Learned estimates of DFT results:

crystal	symmetry	theory	remark	minimum phonon thermal conductivity [W m⁻¹ K⁻¹]
Hf2WPd	P4/mmm	ML-r2SCAN	probably metallic, and in good metals electrons carry most of the heat	0.663
LiHTeOF4	P2_1	ML-r2SCAN	-	0.680
La2Co5B3	P-31m	ML-r2SCAN	probably metallic, and in good metals electrons carry most of the heat	1.22
Sr2Pt4Ga3Sb	P-4m2	ML-r2SCAN	probably metallic, and in good metals electrons carry most of the heat	0.479
Sb7In10	R-3m	ML-r2SCAN	probably metallic, and in good metals electrons carry most of the heat	0.373
Ni2GaGe2	P-3m1	ML-r2SCAN	probably metallic, and in good metals electrons carry most of the heat	0.91
Sc3ZrAl8	R3m	ML-r2SCAN	probably metallic, and in good metals electrons carry most of the heat	1.49
Ra4Sm7BiO16	P321	ML-r2SCAN	-	0.788
La2Te2O7	Pnnm	ML-r2SCAN+U	-	0.719
DyRu2SiC	Cmcm	ML-r2SCAN	probably metallic, and in good metals electrons carry most of the heat	1.08
La5BiSe8	I-4	ML-r2SCAN+rVV10	-	0.508
Lu2BiO5	C2	ML-r2SCAN	-	0.91
Sr3P4	Fdd2	ML-r2SCAN	-	0.687
Ti4Tl3Te6Se2	C2/m	ML-r2SCAN+rVV10	probably metallic, and in good metals electrons carry most of the heat	0.370
Zr3NbV8O18	P2_12_12_1	ML-r2SCAN+U	-	1.68
La5Co2Pd5Rh3	Ama2	ML-r2SCAN	probably metallic, and in good metals electrons carry most of the heat	0.553
Y9Sc3Ta8Si4	P4/mmm	ML-r2SCAN	probably metallic, and in good metals electrons carry most of the heat	0.652
Ce2Cu5Ni29Sn3	I4/mmm	ML-r2SCAN	probably metallic, and in good metals electrons carry most of the heat	1.16
TiRe2Zn	P4/mmm	ML-r2SCAN	probably metallic, and in good metals electrons carry most of the heat	0.98
BaPd3P	P4/nmm	ML-r2SCAN	probably metallic, and in good metals electrons carry most of the heat	0.627
SrMg2AgGa	Pbcm	ML-r2SCAN	probably metallic, and in good metals electrons carry most of the heat	0.556
V2Ru3Ge	Cmmm	ML-r2SCAN	probably metallic, and in good metals electrons carry most of the heat	1.31
Y2AsRh3Au3	Fm-3m	ML-r2SCAN	probably metallic, and in good metals electrons carry most of the heat	0.586
Sc4Zn2CuIn	R-3m	ML-r2SCAN	probably metallic, and in good metals electrons carry most of the heat	0.84